Neural-network predictions for known or invented materials

ML-r2SCAN+rVV10 predicts that Ce4Y4AtI7O8 [P-1] has an electron DOS effective mass of 3.8 m_e.
ML-r2SCAN meta-GGA predicts that CaFe2O4-type BaLa2O4 has an electron DOS effective mass of 0.95 m_e.
ML-r2SCAN+U gives BrNaO4Pu [C2/m, #12] an electron DOS effective mass of 7.6 m_e.
ML-r2SCAN meta-GGA predicts that LiBaWO5 [C2/c] has an electron DOS effective mass of 5.2 m_e.